A fitted model's guesses (not calculations)

Compound & Space group & System & Functional & Surface energy γ [J/m²] \\
\hline
SrMnGe3 & P63/mmc & (11-28) surface & ML-r2SCAN & 0.75 \\